Surrogate-model predictions for known or invented materials.

Ag2CdGeTe4 (Pmn21); ML-r2SCAN+rVV10; E_f: -0.2 eV/atom
1L ZrSe3 on a Pd (110) electrode; ML-r2SCAN+rVV10; unrelaxed work of adhesion: 2.0 J m-2